Estimates, from a fitted model

Table. ML-estimated coefficient of linear thermal expansion [×10⁻⁶ K⁻¹].
TiAlCr2Si2 is 11
NaH2BrO is 32
NaHfCuSnF9 is 16
Gd2S3O12 is 11
Ni2Mn is 13
CrRhO3 is 7.0
Zr6TaSi2 is 8
SnSr2Ge2 is 17